Machine-learning estimates, not calculations

formula, space group, case, method, result
m-HfO2, -, nearest-neighbor Mo_Hf–Sn_Hf pair, estimated HSE06 hybrid DFT, "pair binding energy ((Mo_Hf-Sn_Hf)^0 formed from Mo_Hf^0 + Sn_Hf^0, positive if bound) 0.02 eV"
ordered Hf0.5Zr0.5O2, Pc, "nearest-neighbor V_Hf–Cu_i pair, an ordered alloy", ML-estimated HSE06 hybrid DFT, "pair binding energy (E_F at the CBM, positive if bound) 1.06 eV"